Rough figures, taken from calculations and perturbed at random

With approximate DFT-HSE06, we obtain for the F-Ge pair (FC–GeSi) in 4H-silicon carbide in No. 186 a charge-state transition level (0/−1) under the CBM of 0.05 eV.
With approximate DFT-HSE06, we obtain for B on Mg's site next to F on O's site in MgO in Fm-3m (remark: B_Mg–F_O can rearrange into a lower defect) a charge-state transition level (+2/+1) under the CBM of 1.69 eV.
Calculations on the Si-Si pair (SiIn–SiIn) in bixbyite indium oxide with approximate DFT-HSE06 yield a charge-state transition level (+3/+2) under the CBM of 2.05 eV.
Calculations on the S-vacancy pair (SN–VN) in c-boron nitride with approximate DFT-HSE06 (remark: S_N–v_N(0) can rearrange into a lower defect; S_N–v_N(-2) can rearrange into a lower defect; S_N–v_N(-2) has rearranged away from the named sites; S_N–v_N can rearrange into a lower defect) yield a charge-state transition level (0/−2) under the CBM of 0.6 eV.